Estimates for ideal, clean interfaces

* film of MgAu(111) on BiOCl(001): ML-r2SCAN+rVV10 (remark: this method failed a lab check: work of separation) W_sep 0.61 J m-2
* film of LiPb(101̄1) on cubic PbTiO₃(100): ML-r2SCAN+rVV10 (remark: this method failed a lab check: work of separation) W_sep 1.75 J m-2
* film of NdTe(100) on B₂O₃(011̄1): ML-r2SCAN+rVV10 (remark: this method failed a lab check: work of separation) W_sep 0.48 J m-2
* film of In(110) on TiAl₃(001): ML-r2SCAN+rVV10 W_sep 2.22 J m-2
* film of Mo₂B(211) on Pd₃Sn(100): ML-r2SCAN+rVV10 W_sep 4.07 J m-2
* Pm-3m VRh3(100) on Pnma SrNbO3(101): ML-r2SCAN+rVV10 W_sep 2.8 J m-2
* P63/mmc Dy(10-11) on Pnma TiSi(001): ML-r2SCAN+rVV10 W_sep 2.93 J m-2
* CuAu(101)–KBr(110) (rock salt type) interface: ML-r2SCAN+rVV10 (remark: this method failed a lab check: a work of adhesion's change between two substrates) W_sep 0.52 J m-2
* C2/m TaTe2(20-1) on I4/mcm Nb5Ge3(110): ML-r2SCAN+rVV10 W_sep 1.75 J m-2
* P-62m CaP(10-10) on P21/c SrNb2O6(010): ML-r2SCAN+rVV10 W_sep 1.2 J m-2
* film of Ir(100) on Er₂O₂Se(011̄1): ML-r2SCAN+rVV10 (remark: this method failed a lab check: work of separation) W_sep 1.75 J m-2
* film of Ni₂Ge(001) on SrWO₄(001): ML-r2SCAN+rVV10 (remark: this method failed a lab check: work of separation) W_sep 1.01 J m-2